Estimates, from a fitted model

# ML-estimated atomic volume Ω [Å³]; ML-estimated formation enthalpy [eV/atom]
K<sub>2</sub>Cr<sub>2</sub>H<sub>8</sub>C<sub>2</sub>N<sub>2</sub>O<sub>7</sub> = 11.30 -1.2
RbYbGeSe4 = 28.9 -1.2
NiSiF6 = 11.08 -3.0
Hg(ScO<sub>2</sub>)<sub>2</sub> = 12.91 -2.9
Ag<sub>0.7</sub>Na<sub>4.3</sub>Te<sub>3</sub> = 30.1 -0.9
In1.89Sn0.11O3 = 12.83 -1.9
KHf<sub>2</sub>P<sub>3</sub>O<sub>12</sub> = 14.30 -3.1
Li<sub>4</sub>Be<sub>3</sub>As<sub>3</sub>BrS<sub>12</sub> = 20.5 -0.8
K3Li3V2F12 = 13.58 -3.2
Mg<sub>3</sub>Cr<sub>2</sub>Ge<sub>3</sub>O<sub>12</sub> = 10.39 -2.5
LaAgP2H4CO7 = 11.74 -1.8
NdSc3B4S12 = 19.32 -1.4
LaPdF7 (P21) = 14.43 -2.7
H<sub>4</sub>C<sub>9</sub>SON<sub>2</sub> = 11.25 0.06
Ba<sub>3</sub>BiAsSe<sub>7</sub> = 30.6 -1.3
YbScO<sub>3</sub> = 12.00 -3.8
HoGeNb (P4/nmm) = 20.5 -0.72
C2SnH10P2F2 = 11.30 -0.44
RbDy<sub>2</sub>Ag<sub>3</sub>GeS<sub>7</sub> = 22.9 -1.2
AlN5O14 = 12.94 -0.57
K<sub>3</sub>HCS<sub>2</sub>O<sub>13</sub> = 14.91 -1.4
Cd<sub>0.3</sub>Mn<sub>0.7</sub>I<sub>2</sub> (P2<sub>1</sub>/c) = 35.2 -0.75
Cu<sub>2</sub>InS<sub>4</sub> = 19.04 -0.45
ORh0.2Ir0.8 = 11.48 -0.57
BaNa<sub>2</sub>Sm<sub>2</sub>MnTe<sub>6</sub> = 32.8 -1.4
PtH<sub>8</sub>Cl<sub>2</sub>S<sub>4</sub> = 14.92 -0.34
TiMo<sub>3</sub>S<sub>3</sub>F<sub>3</sub> = 15.40 -1.7
FeH<sub>6</sub>C<sub>2</sub>SeCl<sub>3</sub> = 14.52 -0.40
NdGe2Au2 = 19.79 -0.57
Nb2Zn3S8 = 21.3 -1.0
RbPd<sub>2</sub>Cl<sub>5</sub> = 25.8 -1.1
La<sub>2</sub>MgO<sub>4</sub> = 13.77 -3.5